# Learned estimates of DFT results for known or invented materials

ZnFe₂F₆ (P4₂/mnm, #136), (001) slab, from the bulk band edges
functional: ML-r2SCAN+U
ionization energy: 5.06 eV

Rb₃BAs₂ (C2/c, #15), (001) slab, from the bulk band edges
functional: ML-r2SCAN+rVV10
ionization energy: 2.29 eV

strontium selenide (Fm3̄m, #225), (110) slab, from the bulk band edges
functional: ML-HSE06 hybrid DFT
ionization energy: 5.09 eV

ZnBi₂Pt₄Au₂S₁₁ (P1̄, #2), (001) slab, from the bulk band edges
functional: ML-HSE06 hybrid DFT
ionization energy: 5.43 eV

RbSbTe₂ (P3m1, #156), (101̄0) slab, from the bulk band edges
functional: ML-r2SCAN+rVV10
ionization energy: 4.28 eV

Hg4SiS6 (Cc), (010) surface, from the bulk band edges
functional: ML-r2SCAN+rVV10
ionization energy: 6.23 eV

Rb2MnO(P2O7) (P212121), (011) surface, from the bulk band edges
functional: ML-HSE06 hybrid DFT
ionization energy: 7.05 eV

manganese(II) bromide (P3̄m1, #164), (011̄2) slab, from the bulk band edges
functional: ML-r2SCAN+U+rVV10
ionization energy: 6.95 eV

IrP2 (P21/c), (010) surface, from the bulk band edges
functional: ML-HSE06 hybrid DFT
ionization energy: 6.13 eV

Cs2NaRh(CN)6 (P21/c), (10-1) surface, from the bulk band edges
functional: ML-r2SCAN meta-GGA
ionization energy: 8.03 eV

strontium stannate (R3̄m, #166), (101̄1) slab, from the bulk band edges
functional: ML-HSE06 hybrid DFT
ionization energy: 6.34 eV

SrVO₄ (I4₁/a, #88), (101) slab, from the bulk band edges
functional: ML-HSE06 hybrid DFT
ionization energy: 6.50 eV

Y₂Se₂S (Immm, #71), (011) slab, from the bulk band edges
functional: ML-HSE06 hybrid DFT
ionization energy: 6.22 eV

Na₂Cu₂Ge₈Rh₄O₂₅ (P1̄, #2), (212) slab, from the bulk band edges
functional: ML-HSE06 hybrid DFT
ionization energy: 6.93 eV

SrYGaS4 (P21/m), (012) surface, from the bulk band edges
functional: ML-r2SCAN+rVV10
ionization energy: 5.46 eV

Sr5Sb3H (P63/mcm), (10-11) surface, from the bulk band edges
functional: ML-r2SCAN+rVV10
ionization energy: 2.88 eV

CuIn₃As₂Se₂ (P4̄m2, #115), (114) slab, from the bulk band edges
functional: ML-r2SCAN meta-GGA
ionization energy: 4.84 eV

Cs3AlTe3 (P21/c), (100) surface, from the bulk band edges
functional: ML-r2SCAN meta-GGA
ionization energy: 3.59 eV

MgLa₄O₇ (C2/c, #15), (100) slab, from the bulk band edges
functional: ML-r2SCAN meta-GGA
ionization energy: 4.83 eV

ordered Mg₀.₅Cd₀.₅CaSe₂ (I4̄2m, #121), (001) slab, from the bulk band edges
functional: ML-HSE06 hybrid DFT
ionization energy: 6.73 eV

CdBeTe₂ (I4̄2d, #122), (110) slab, from the bulk band edges
functional: ML-r2SCAN+rVV10
ionization energy: 5.46 eV

AcHgO₂ (R3̄m, #166), (011̄5) slab, from the bulk band edges
functional: ML-HSE06 hybrid DFT
ionization energy: 5.29 eV

SrNb6O16 (Cm), (010) surface, from the bulk band edges
functional: ML-HSE06 hybrid DFT
ionization energy: 7.36 eV

LaCuSnS₃ (Pnma, #62), (100) slab, from the bulk band edges
functional: ML-r2SCAN meta-GGA
ionization energy: 4.81 eV